According to ML-r²SCAN+rVV10, cubic Fr2RbSe3Sm (space group P213) (remark: 4f levels left out) has a band-gap shift per unit pressure of 110 meV/GPa.